Machine-learning estimates, not calculations

ML-HSE06 predicts that Re substituting for Hf neighboring W substituting for Hf in ferroelectric orthorhombic hafnia (remark: shallow levels aren't counted) has a (+/2+) defect level above the top of the valence band of 3.31 eV.